{"formula": "triclinic LaLuTe6Y2", "sg": "No. 1", "xc": "ML-r2SCAN+rVV10", "rigidity modulus [GPa]": 20}
{"formula": "monoclinic Be7HgTe8", "sg": "No. 8", "xc": "ML-r2SCAN+rVV10", "rigidity modulus [GPa]": 36}